The numbers that follow are not calculations or measurements: all are machine-learned estimates of what the specified method would give. Some random noise has been added.

Within the estimated r2SCAN approximation, the work of separation (relaxed separated slabs minus the joined interface, per unit area, with the impurity on its preferred side) for CuPd(110) in contact with YF3(001) (β-YF3 structure) across an interface containing Mg at 0.43 monolayer coverage (remark: not checked against measurements) takes the value 1.38 J/m2.
This section concerns Ta2B(101) (CuAl2 structure) coated with W(110), with F at 1/3 monolayer coverage at the boundary (remark: this method has passed no lab check, and failed one on pairs that react), whose relaxed film-substrate work of separation in estimated r2SCAN+rVV10 is 2.1 J/m2.
The estimated r2SCAN functional places the film-substrate work of separation (including relaxation, with the impurity remaining on the surface where it is more stable) for an overlayer of Rh(111) on orthorhombic perovskite-type SrHfO3(001) with 5.3 B atoms per square nanometre at the buried interface (remark: not checked against measurements) at 1.7 J/m².
The estimated r2SCAN prediction for the relaxed separation work (lower of the values for leaving the impurity on the film or on the substrate) of the Ir(111)/Ru-ended caesium chloride-type RuSi(111) interface with O impurities at 6.8e14 cm⁻² (remark: not checked against measurements) is 1.8 J/m².
The estimated r2SCAN value of the interfacial work of separation for the Sn(100)/W-ended WC(0001) (tungsten carbide structure) stack with O at a dose of 9.7e14 cm^-2 between the layers (remark: not checked against measurements) is about 0.17 J/m2.
Question: For a layer of Ti(0001) on a substrate of TiB(210) (FeB structure) with 5.1e14 atoms/cm² of N sandwiched between them (remark: not checked against measurements), what is the work of adhesion (energy per area to part the interface into relaxed surfaces, leaving the impurity where the energy is lower) in estimated r2SCAN? Answer: 3.8 J/m².
The estimated r2SCAN value of the work of adhesion (energy per area to part the interface into relaxed surfaces, leaving the impurity where the energy is lower) for the AgMg(110)/LaScO3(100) (orthorhombic perovskite structure) interface with Cl at an areal density of 10.9 nm^-2 (remark: not checked against measurements) is 0.84 J/m2.
The estimated r2SCAN+rVV10 result for the relaxed separation work (lower of the values for leaving the impurity on the film or on the substrate) of the Ta(110)/Ti-ended Ti2AlN(0001) (211 MAX structure) interface after the addition of 5.2 atoms/nm² of N (remark: this method has passed no lab check, and failed one on pairs that react) is 5.26 J/m2.
Estimated r2SCAN puts the work of separation (relaxed, with the impurity staying on whichever surface gives the lower energy) for LaScO3(100) (orthorhombic perovskite structure) coated with AgMg(110), with 6.6e14 H atoms per square centimetre at the boundary (remark: not checked against measurements) at 1.1 J/m².
If you need the work of adhesion (energy per area to part the interface into relaxed surfaces, leaving the impurity where the energy is lower) for Ti-ended Ti3SiC2(0001) (312 MAX structure) covered first with 1.1e15 atoms/cm² of F and then with Rh(111) (remark: this method has passed no lab check, and failed one on pairs that react), estimated r2SCAN+rVV10 gives 0.3 J/m².
Entry for the Sn(100)/Mo-ended cubic perovskite-type SrMoO3(001) junction incorporating N at 0.80 monolayer coverage (remark: not checked against measurements): estimated r2SCAN work of separation = 0.2 J/m2.
Applied to Rh(111) bonded to KTaO3(110) (cubic perovskite structure) with 8.9 atoms/nm² of H in between (remark: this method failed a lab check: a work of adhesion's change between two substrates), estimated r2SCAN+rVV10 gives the relaxed separation energy per unit area as 1.0 J/m².
For Al(111) on TaSi2(11-21) (C40 structure) with Cl at 0.56 monolayer coverage where the two meet (remark: this method has passed no lab check, and failed one on pairs that react), the relaxed separation work at the estimated r2SCAN+rVV10 level of theory is 0.72 J/m².
The estimated r2SCAN functional places the impurity-modified work of separation for the Ag(111)/ZrO2(001) (tetragonal zirconia structure) interface after the addition of 1.0e15 F atoms per square centimetre (remark: not checked against measurements) at 1.10 J/m².
